crystal; space group; theory; phonon free energy F_ph(100 K) [meV per atom]
tetragonal O6Rh2Sr3; I4/mmm, No. 139; ML-r²SCAN+U; 49.2